Estimates, from a fitted model

# ML-estimated lattice part of the thermal conductivity [W/(m K)]; ML-estimated mean atomic volume [Å³/atom]; ML-estimated melting temperature T_m [K]
YbBi2Zn2: 2.2 27.3 1037
Ga0.7Fe0.3Sb: 4.6 24.3 838
FeSi0.95O0.05: 12 11.24 1620
La0.801Ce0.089Fe4Sb12.02: 1.4 22.4 1226
Cd2.88Mg0.12As2: 0.70 25.2 1017
AlFeRu2: 12 13.31 1892
Ta0.81Co0.25Ni0.75Sb: 2.8 17.80 1505
La6Al4Os13 (space group Im-3m, #229): 4.1 18.87 1958
Lu6MnP2: 5.0 22.7 1770
KBeP: 8.0 21.4 1399
GeIn3SbTe7: 0.60 32.8 843
CsCd4P3: 1.0 25.6 1102
LuCoSb (space group F-43m, #216): 4.1 19.65 1679
ZnRu(NiCl)2: 4.5 17.04 990
In7As3P4: 28 26.4 1229
BaAl2P2 (space group P21/m, #11): 4.6 24.2 1770